Approximate values from a learned model for possibly hypothetical materials (not simulated directly)

a-Fe₀.₅₅W₀.₂₁C₀.₁₄B₀.₁ by ML-r2SCAN (remark: a learned potential made the glass) → formation energy 0.23 eV per atom
melt-quenched amorphous Fe₀.₅₃Co₀.₃₃N₀.₁₄ by ML-r2SCAN (remark: a learned potential made the glass) → formation energy 0.06 eV per atom
amorphous Ta65Si35 oxide by ML-r2SCAN+rVV10 (remark: a learned potential made the glass) → formation energy -3.00 eV per atom
melt-quenched amorphous aluminum silicon hafnium oxynitride (Al₀.₇₈Si₀.₁₈Hf₀.₀₄O₁.₁₁₂N₀.₃₃₂) by ML-r2SCAN+rVV10 (remark: a learned potential made the glass) → formation energy -2.71 eV per atom
amorphous Hf67Ta28Zr5 oxide by ML-r2SCAN+rVV10 (remark: a learned potential made the glass) → formation energy -3.52 eV per atom
melt-quenched amorphous Hf₀.₈Lu₀.₂Ox by ML-r2SCAN+rVV10 (remark: a learned potential made the glass) → formation energy -3.75 eV per atom
a-Ga₀.₆Ni₀.₂₃Hf₀.₁₇ by ML-r2SCAN (remark: a learned potential made the glass) → formation energy -0.27 eV per atom
melt-quenched amorphous Ga₀.₄₉Si₀.₂₄Zn₀.₁₆In₀.₁₁O₁.₅₄ by ML-r2SCAN+rVV10 (remark: a learned potential made the glass) → formation energy -2.18 eV per atom
melt-quenched amorphous Si₀.₄₂Ga₀.₃₇Zn₀.₂₁O₁.₆ by ML-r2SCAN+rVV10 (remark: a learned potential made the glass) → formation energy -2.37 eV per atom
melt-quenched amorphous S₀.₇₂Sb₀.₂₈ by ML-r2SCAN+rVV10 (remark: a learned potential made the glass) → formation energy -0.09 eV per atom
melt-quenched amorphous Se₀.₃₄S₀.₃₃Ge₀.₂₅In₀.₀₈ by ML-r2SCAN+rVV10 (remark: a learned potential made the glass) → formation energy -0.29 eV per atom
amorphous Zr56Ba28Fe16 oxide by ML-r2SCAN+rVV10 (remark: a learned potential made the glass) → formation energy -3.38 eV per atom
melt-quenched amorphous Zr₀.₈₈Al₀.₁₂Ox by ML-r2SCAN+rVV10 (remark: a learned potential made the glass) → formation energy -3.62 eV per atom
amorphous Zr61Fe17B13Si9 by ML-r2SCAN (remark: a learned potential made the glass) → formation energy -0.19 eV per atom
melt-quenched amorphous La₀.₆₈Hf₀.₃₂O₁.₆₆ by ML-r2SCAN+rVV10 (remark: a learned potential made the glass) → formation energy -3.74 eV per atom
amorphous Si52K36Y8Sr4 oxide by ML-r2SCAN+rVV10 (remark: a learned potential made the glass) → formation energy -2.93 eV per atom
melt-quenched amorphous TeHfOx (Te:Hf = 78:22) by ML-r2SCAN+rVV10 (remark: a learned potential made the glass) → formation energy -1.66 eV per atom
a-Co₀.₇₁B₀.₁₆Zr₀.₁₃ by ML-r2SCAN (remark: a learned potential made the glass) → formation energy -0.06 eV per atom
melt-quenched amorphous Se₀.₇₉Te₀.₁₆In₀.₀₅ by ML-r2SCAN+rVV10 (remark: a learned potential made the glass) → formation energy 0.03 eV per atom
melt-quenched amorphous Hf₀.₆₇H₀.₂₉C₀.₀₄ (2.089 g/cc) by ML-r2SCAN+rVV10 (remark: a learned potential made the glass) → formation energy -0.24 eV per atom
melt-quenched amorphous Si₀.₅₉Zr₀.₂₁Al₀.₂O₁.₉ by ML-r2SCAN+rVV10 (remark: a learned potential made the glass) → formation energy -3.13 eV per atom
amorphous Ta64Ge36 oxide by ML-r2SCAN+rVV10 (remark: a learned potential made the glass) → formation energy -2.59 eV per atom
melt-quenched amorphous Ge₀.₄₆Te₀.₂₃Sb₀.₁₇S₀.₁₄ by ML-r2SCAN+rVV10 (remark: a learned potential made the glass) → formation energy 0.04 eV per atom
melt-quenched amorphous Ge₀.₅₇N₀.₄₃ (2.395 g/cc) by ML-r2SCAN+rVV10 (remark: a learned potential made the glass) → formation energy -0.07 eV per atom
melt-quenched amorphous Te₀.₈In₀.₁₁Sb₀.₀₉ by ML-r2SCAN+rVV10 (remark: a learned potential made the glass) → formation energy -0.02 eV per atom
amorphous Zr95Nb5 oxide by ML-r2SCAN+rVV10 (remark: a learned potential made the glass) → formation energy -3.62 eV per atom
melt-quenched amorphous As₀.₆₄Co₀.₂₆H₀.₁ by ML-r2SCAN (remark: a learned potential made the glass) → formation energy -0.12 eV per atom
amorphous Sn51Ta25Mo24 oxide by ML-r2SCAN+rVV10 (remark: a learned potential made the glass) → formation energy -2.21 eV per atom
melt-quenched amorphous Hf₀.₆₅Zr₀.₁₉Ta₀.₁₆O₂.₀₈ by ML-r2SCAN+rVV10 (remark: a learned potential made the glass) → formation energy -3.60 eV per atom
melt-quenched amorphous Se₀.₃₉Sb₀.₃₁Te₀.₂₂Ge₀.₀₈ by ML-r2SCAN+rVV10 (remark: a learned potential made the glass) → formation energy -0.11 eV per atom
melt-quenched amorphous NH (atomic ratio N:H = 96:4, 2.670 g/cc) by ML-r2SCAN+rVV10 (remark: a learned potential made the glass) → formation energy 0.07 eV per atom
melt-quenched amorphous hafnium strontium silicon oxynitride (Hf₀.₇₁Sr₀.₂₁Si₀.₀₈O₀.₉₉N₀.₅₃₃) by ML-r2SCAN+rVV10 (remark: a learned potential made the glass) → formation energy -2.87 eV per atom